| crystal | space group | functional | remark | result |
|---|---|---|---|---|
| Er3Si5 on diamond(001) | - | ML-r2SCAN with HSE06 band edges | this method failed a lab check; 4f levels left out | Schottky barrier Φ_n 4.4 eV |
| CaSiSe3 | P2_1/c | ML-HSE | - | predicted bandgap 3.1 eV |